Learned estimates of DFT results (not first-principles results)

With an ML model of a dielectric-dependent hybrid+SOC, we obtain for BaTiO3/PbHf0.75Ti0.25O3 on PrScO3(001) (remark: this method failed a lab check) a barrier height for electrons going from the first layer to the second layer of 0.6 eV. With an ML model of a dielectric-dependent hybrid+SOC, we obtain for Sr0.5Pb0.5HfO3/NaTa0.5Sb0.5O3 on La0.5Y0.5ScO3(001) (remark: this method failed a lab check) a barrier height for electrons going from the first layer to the second layer of -0.5 eV. With an ML model of a dielectric-dependent hybrid+SOC, we obtain for BiAl0.25Sc0.75O3/Ba0.5Ca0.5HfO3 on KTa0.5Nb0.5O3(001) (remark: this method failed a lab check) a barrier height for electrons going from the first layer to the second layer of 1.3 eV. With an ML model of a dielectric-dependent hybrid+SOC, we obtain for LaScO3/BaSn0.5Ti0.5O3 on Ba0.5Pb0.5Sn0.5Ti0.5O3(001) (remark: this method failed a lab check) a barrier height for electrons going from the first layer to the second layer of -1.5 eV. With an ML model of a dielectric-dependent hybrid+SOC, we obtain for β-Al0.5Ga1.5O3/β-Al0.75In0.5Ga0.75O3 on β-Al1.25In0.25Ga0.5O3(010) (remark: this method failed a lab check) a barrier height for electrons going from the first layer to the second layer of -0.6 eV. Calculations on β-Al1.25Ga0.75O3/β-Al0.75Ga1.25O3 on β-Al0.25Ga1.75O3(−201) with an ML model of a dielectric-dependent hybrid+SOC (remark: this method failed a lab check) yield a barrier height for electrons going from the first layer to the second layer of -0.5 eV. Calculations on PbZrO3/La0.5Y0.5LuO3 on BaHf0.75Sn0.25O3(001) with an ML model of a dielectric-dependent hybrid+SOC (remark: this method failed a lab check) yield a barrier height for electrons going from the first layer to the second layer of 2.8 eV. With an ML model of a dielectric-dependent hybrid+SOC, we obtain for β-Al0.25In0.25Ga1.5O3/β-Al1.5In0.5O3 on β-In0.5Ga1.5O3(010) (remark: this method failed a lab check) a barrier height for electrons going from the first layer to the second layer of 0.8 eV. With an ML model of a dielectric-dependent hybrid+SOC, we obtain for Sr0.5Pb0.5ZrO3/PbSnO3 on PbHfO3(001) (remark: this method failed a lab check) a barrier height for electrons going from the first layer to the second layer of -1.6 eV. With an ML model of a dielectric-dependent hybrid+SOC, we obtain for β-AlIn0.25Ga0.75O3/β-Al1.5Ga0.5O3 on β-Al0.25Ga1.75O3(010) (remark: this method failed a lab check) a barrier height for electrons going from the first layer to the second layer of 0.9 eV. Calculations on YAl0.25Lu0.75O3/AgTaO3 on AgTaO3(001) with an ML model of a dielectric-dependent hybrid+SOC (remark: this method failed a lab check) yield a barrier height for electrons going from the first layer to the second layer of -2.9 eV. Calculations on PbZr0.75Ti0.25O3/PbZr0.5Hf0.5O3 on SrZrO3(001) with an ML model of a dielectric-dependent hybrid+SOC (remark: this method failed a lab check) yield a barrier height for electrons going from the first layer to the second layer of 0.2 eV.